Estimates for ideal, clean interfaces

| Crystal | Functional | Work of separation W_sep [J m-2] |
|---|---|---|
| film of Mo3B2(201) (P4/mbm) on Ta2B(001) (I4/mcm) | surrogate r2SCAN+rVV10 | 5.17 |
| Fd-3m MgSc2S4(110) on F-43m TiPtSn(110) | surrogate r2SCAN+rVV10 | 1.26 |